Estimates from a network trained on simulations (not first-principles results)

compound; space group; functional; ΔE to next VB (same spin) [eV]
Cl₆CrCsTl; P312, trigonal; ML-r2SCAN+U+rVV10; 1.008
BrCuH₄N₄O₄PS; P2₁/c, monoclinic; ML-r2SCAN+rVV10; 0.002
CrF₅Pd; P2₁/c, monoclinic; ML-r2SCAN; 0.007
Cl₆K₂MnPb; Fm3̄m, cubic; ML-r2SCAN+U+rVV10; 0.291
Ni₄O₂₄PaSr₈Ta₃; P1̄, triclinic; ML-r2SCAN+U; 0.072
Br₄Cl₄Ga₂Mn; C2/m, monoclinic; ML-r2SCAN+U+rVV10; 0.008
Ag₂F₁₅NaOs₂; I4/mcm, tetragonal; ML-r2SCAN; 0.005
F₈RbTl₂U; I4̄m2, tetragonal; ML-r2SCAN; 0.573
F₆MnPb; Fm3̄m, cubic; ML-r2SCAN+U; 0.572
CrWSeI2; P-6m2; ML-r2SCAN; 0.045
Cu₂FeO₆Ta; P1, triclinic; ML-r2SCAN+U; 0.122
Ba₂CrFeO₆; P1, triclinic; ML-r2SCAN+U; 0.258
CoO₆PbS₂; C2/m, monoclinic; ML-r2SCAN+U; 0.099
Eu₂O₇Sn₂; Fd3̄m, cubic; ML-r2SCAN; 0.002
NaBaEuWO6; P-1; ML-r2SCAN; 0.000
F₆FeGaNi; P312, trigonal; ML-r2SCAN+U; 0.544